Machine-learning estimates, not calculations

| formula | method | remark | ideal work of separation [J/m^2] |
|---|---|---|---|
| P63/mmc Ti(0001) on F-43m GaN(110) | surrogate r2SCAN+rVV10 | this method failed a lab check: work of separation | 4.03 |
| I4/mmm NbPd3(101) on P-62m Pd2Si(11-21) | surrogate r2SCAN+rVV10 | - | 3.73 |
| Al(001) on Ti-ended PbTiO3(100) (tetragonal perovskite structure) | surrogate r2SCAN+rVV10 | this method failed a lab check: a work of adhesion's change between two substrates | 1.26 |
| Ni₂In₃(0001) on an YCuS₂(001) substrate | surrogate r2SCAN+rVV10 | this method failed a lab check: work of separation | 0.8 |